These calculated values have been blurred a little, so none is exact.

The approximate r2SCAN+rVV10 with HSE06 band edges result for the hole barrier from the film into the substrate of I4/mmm PbF4(001) on P3121 BaZnO2(01-12) is about -3.20 eV.
With exchange and correlation described by approximate r2SCAN+rVV10 with HSE06 band edges, the hole barrier from the film into the substrate for a tin dioxide (110) [P4$_{2}$/mnm]/boron arsenide (110) [F-43m] heterostructure is -2.52 eV.
Next is a carbon(100) [Fd-3m]/Bi$_{2}$TeO$_{6}$(010) [Cmce] heterostructure, where approximate r2SCAN+rVV10 with HSE06 band edges puts the hole barrier from the film into the substrate at 0.08 eV.
The predicted hole barrier from the film into the substrate for a Ba$_{2}$PCl(0001) [R-3m]/indium tantalate (010) [P2/c] heterostructure, using approximate r2SCAN+rVV10 with HSE06 band edges, is 3.13 eV.
We report the approximate r2SCAN+rVV10 with HSE06 band edges hole barrier from the film into the substrate for a lanthanum oxybromide (001) [P4/nmm]/zirconia(001) [P4$_{2}$/nmc] heterostructure as about 1.6 eV.
[approximate r2SCAN+rVV10 with HSE06 band edges] The hole barrier from the film into the substrate for a zirconia(110) [Fm-3m]/magnesium germanium nitride (010) [Pna2$_{1}$] heterostructure is -1.12 eV.
System: an indium monoselenide (0001) [P-6m2]/calcium sulfide (100) [Fm-3m] heterostructure; functional: approximate r2SCAN+rVV10 with HSE06 band edges; hole barrier from the film into the substrate: about -0.1 eV.
For Cmcm Ta3N5(110) on Pnna BiTaO4(010), the hole barrier from the film into the substrate expected from approximate r2SCAN+rVV10 with HSE06 band edges is 1.56 eV.
The approximate r2SCAN+rVV10 with HSE06 band edges result for the hole barrier from the film into the substrate of a silicon carbide (110) [F-43m]/nickel fluoride (110) [P4$_{2}$/mnm] heterostructure is about 3.09 eV.
